According to an ML model of the study of adsorption in HSE06+D4 (starting from r2SCAN's structures), the K2LaNb5O15 (112) surface (space group P4/mbm, no. 127) has a hydrogen adsorption energy E_ads at the HSE06-D4 level of -0.25 eV.
According to ML-r2SCAN+rVV10, amorphous La44Hf42Al14 oxide (remark: a learned potential made the glass) has a Young's modulus (Y) of 106 GPa.
At the ML-DFT-r2SCAN level, the SiGe(110)–Zr3Cu4Si2 interface shows a specific interfacial energy of 0.61 J m-2.
At the ML-DFT-r2SCAN level, LaMg4Zn2 (space group Pnnm, no. 58) shows a bulk modulus K of 47.0 GPa.
According to ML-r2SCAN with HSE06 band edges, the GaN(000-1)–YSn3 interface (remark: this method failed a lab check) has an n-type SBH of 0.49 eV.
At the ML-r2SCAN+rVV10 with HSE06 band edges level, the Ga self-interstitial in GaAs (space group F-43m, no. 216) (in the growth environment that most promotes this defect) (remark: further charges may be stable) shows a formation energy (EF = Eg/2) of 2.71 eV.
According to ML-DD-RSH-CAM, Si incorporated on the As sublattice in CdGa4As4S (space group R3m, no. 160) (remark: further charges may be stable) has a (−1/0) thermodynamic transition level above the valence band edge of 0.07 eV.
At the ML-DFT-HSE06 level, Zn4MnSe5 (space group I-4, no. 82) shows a predicted bandgap of 2.52 eV.
According to ML-DFT-r2SCAN, the Ge2MoN4 (11-20) surface (space group R3m, no. 160) has an ionisation energy of 4.97 eV.
According to ML-GW (G0W0 from r2SCAN), AgAlSnSe4 (space group I-4, no. 82) has a predicted bandgap of 2.26 eV.
At the ML-r2SCAN+rVV10 level, Fm-3m SrO(100) on P213 RuSi(100) (remark: this method failed a lab check) shows a work of separation (WoS) of 1.47 J m-2.
According to ML-DFT-r2SCAN, Al5Ga5C3N6 (space group Ima2, no. 46) (temperature: 300 K) has a lattice thermal conductivity κl in the absence of isotopic disorder of 93 W m⁻¹ K⁻¹.